Formula & Space group & Case & Theory & Ionization energy [eV] \\
\hline
niobium(IV) chloride & C2 & (1 0 -1) surface plane & ML-r2SCAN & 6.56 \\